# Values estimated by a neural network for known or invented materials (not simulated directly)

compound	space group	functional	result
SrAg2Sb2	P4/nmm	ML-r²SCAN+rVV10	optical reflectivity R at 650 nm 35 %
P21/c TaON(100) on I4mm BaSrTi2O6(100) [perovskite (110)]	-	ML-r²SCAN+rVV10	potential step due to the interface dipole 1.5 eV
rubidium manganese cobalt bromide Rb2MnCoBr6	P-1	ML-r²SCAN+U+rVV10 shifted to the HSE06 gap	long-wavelength refractive-index anisotropy 0.015
thallium tin fluoride TlSn2F5	I4/mcm	ML-r²SCAN+rVV10	vibrational free energy F_vib at T = 50 K 30 meV/atom
Ti11MoSn6	P-31m	ML-r2SCAN	largest principal value of ωp 2.2 eV
Si7H8O5	C2/c	ML-r²SCAN+rVV10 shifted to the HSE06 gap	direct-transition absorption onset at α = 10 × 10⁴ cm⁻¹ 4.8 eV
K3HPo	Pm-3m	ML-HSE06	estimated minimum direct band gap with spin-orbit coupling 2.7 eV
film of Pt(001) on CeO2(111) (fluorite structure)	-	ML-r²SCAN+rVV10	equilibrium interfacial distance d0 1.9 Å